crystal; space group; method; result
MgBeSe2; Pmc2_1; ML-DFT-r2SCAN; hole effective mass mp* 0.89 m_e
Al3O5H; C2/c; ML-DFT-r2SCAN; hole effective mass mp* 2.95 m_e
BaLaO2At; P1; ML-r²SCAN+rVV10; hole effective mass mp* 2.09 m_e
LiGdS2; R-3m; ML-DFT-r2SCAN; hole effective mass mp* 1.10 m_e
K2HPtBr7; P4/nmm; ML-r²SCAN+rVV10; hole effective mass mp* 2.04 m_e
Ba3Ni2O6; R-3c; ML-r²SCAN+U; hole effective mass mp* 5.7 m_e
C7H6AuBr3N2; Imma; ML-r²SCAN+rVV10; hole effective mass mp* 2.36 m_e
RaCrF6; C2/m; ML-r²SCAN+U; hole effective mass mp* 10.0 m_e
NaLiAt2; I-42d; ML-r²SCAN+rVV10; hole effective mass mp* 1.96 m_e
K3CeF7; Cm; ML-DFT-r2SCAN; hole effective mass mp* 19.8 m_e
Na2MnF6; P-3; ML-r²SCAN+U; hole effective mass mp* 12.0 m_e
Zn2SI2; P3m1; ML-HSE06 with spin-orbit coupling where it matters, averaged at 300 K, over all directions; direction-averaged hole mass from HSE06 0.80 m_e